# Approximate values from a learned model for known or invented materials (not simulated directly)

Ta5Be in C2/m, No. 12; ML-DFT (r2SCAN); elastic shear modulus: 69 GPa